Estimates for ideal, clean interfaces

We ran ML-r²SCAN+rVV10 on Zr5Te4(100) [I4/m] with an YSi2(10-11) [P6/mmm] overlayer and found that its separation work is 1 J/m².

We ran ML-r²SCAN+rVV10 on BaMgF4(010) [Cmc21] with a WC(10-10) [P-6m2] overlayer (remark: this method failed a lab check: work of separation) and found that its separation work is 0.41 J/m².

We ran ML-r²SCAN+rVV10 on Pm-3m LaPd3(100) on I4/mcm Hf2Si(001) and found that its separation work is 4.8 J/m².

When ThSe2(100) [Pnma] with a RuO2(100) [P42/mnm] overlayer is calculated with ML-r²SCAN+rVV10 (remark: this method failed a lab check: work of separation), the separation work is 1.54 J/m².

We ran ML-r²SCAN+rVV10 on YNi2(111) [Fd-3m] with a Cu3Au(100) [Pm-3m] overlayer and found that its separation work is 3.49 J/m².

When a film of Ir(111) on C54-type TiSi2(111) is calculated with ML-r²SCAN+rVV10 (remark: this method has passed no lab check, and failed one on pairs that react), the ideal work of separation (W_sep) is 4.18 J/m².

We ran ML-r²SCAN+rVV10 on P63/mmc Hf(10-10) on I4/mmm La2O2Te(102) (remark: this method failed a lab check: work of separation) and found that its separation work is 1.38 J/m².

When Os(0001) [P63/mmc] with a SmRh(110) [Pm-3m] overlayer is calculated with ML-r²SCAN+rVV10, the separation work is 3.84 J/m².

When a film of Os(0001) on Li-terminated LiAlO2(101) is calculated with ML-r²SCAN+rVV10 (remark: this method failed a lab check: a work of adhesion's change between two substrates), the ideal work of separation (W_sep) is 0.89 J/m².

We ran ML-r²SCAN+rVV10 on KF(100) [Fm-3m] with a CuInS2(101) [I-42d] overlayer and found that its separation work is 0.24 J/m².

We ran ML-r²SCAN+rVV10 on a film of Sb(0001) on NbSi2(0001) (remark: this method has passed no lab check, and failed one on pairs that react) and found that its ideal work of separation (W_sep) is 1.22 J/m².

We ran ML-r²SCAN+rVV10 on BAs(110) [F-43m] with a ScNi2(111) [Fd-3m] overlayer (remark: this method failed a lab check: work of separation) and found that its separation work is 2.67 J/m².

We ran ML-r²SCAN+rVV10 on Cr2AlC(0001) [P63/mmc] with a NbP(103) [I41md] overlayer and found that its separation work is 4.36 J/m².

When RbErS2(0001) [R-3m] with an Au(110) [Fm-3m] overlayer is calculated with ML-r²SCAN+rVV10 (remark: this method failed a lab check: work of separation), the separation work is 0.43 J/m².

We ran ML-r²SCAN+rVV10 on Ba3V2O8(0001) [R-3m] with an YCo5(0001) [P6/mmm] overlayer (remark: this method failed a lab check: work of separation) and found that its separation work is 0.68 J/m².

When Ag2F(10-10) [P-3m1] with a Pb(100) [Fm-3m] overlayer is calculated with ML-r²SCAN+rVV10, the separation work is 1.13 J/m².